Formula & Space group & System & Functional & Remark & Result \\
\hline
cubic TaC(100) on top of hexagonal Re(0001) & - & - & ML-r²SCAN+rVV10 & this method failed a lab check & work of separation 3.7 J/m² \\
Bi$_{8}$Ga$_{15}$NiP$_{8}$(001) slab & C2, no. 5 & - & ML-r²SCAN+rVV10 & - & work function 4.6 eV \\
(0001) Ag1 F6 Pu1 surface & R$\bar{3}$ & from the bulk band edges & ML-r2SCAN meta-GGA & - & ionization energy 7.6 eV \\
Pa-3 PtAs2(110) on Fm-3m CaO(100) & - & - & ML-r²SCAN+rVV10 & this method failed a lab check & work of separation 0.6 J/m² \\
Ba2Zn15Al2 & R-3m & - & ML-r2SCAN meta-GGA & - & bulk modulus 66 GPa \\
Ni2Ga3 on InGaP2(110) & - & - & ML-r²SCAN with HSE06 band edges & this method failed a lab check & electron barrier 0.8 eV \\
Ba3In2(PO4)4 & P21/c & - & ML-r²SCAN+rVV10 & - & shear modulus 37 GPa \\
amorphous boron tantalum oxide (Ta/(B+Ta) = 0.5) & - & - & ML-r²SCAN with HSE06's shift & a learned potential made the glass; this method failed a lab check & predicted Tauc gap 4.9 eV \\
LiRu2 & Fd-3m & (100) surface & ML-r2SCAN meta-GGA & - & surface energy 1.9 J/m2 \\
Cr$_{9}$P$_{2}$W$_{3}$O$_{26}$ & P1, no. 1 & - & ML-r2SCAN meta-GGA & - & shear modulus 84 GPa \\
NbAgRb$_{2}$S$_{4}$ & Fddd, no. 70 & Ge dopant on a S site & ML-HSE06 hybrid DFT & further charges may be stable & transition level above valence band (+1/0) 0.9 eV \\
Y$_{2}$MgCo$_{4}$Sc & P4/mmm, no. 123 & - & ML-r2SCAN meta-GGA & - & formation energy 0.0 eV/atom \\